{"formula": "melt-quenched amorphous tellurium boron titanium oxide (Te0.69B0.27Ti0.04O1.865)", "xc": "ML-r²SCAN+rVV10", "remark": "a learned potential made the glass", "formation energy relative to the pure elements [eV atom⁻¹]": -1.47}
{"formula": "CuBa2InS4", "sg": "Pmn2_1, #31", "xc": "ML-hybrid DFT (HSE06)", "estimated electronic band gap [eV]": 2.16}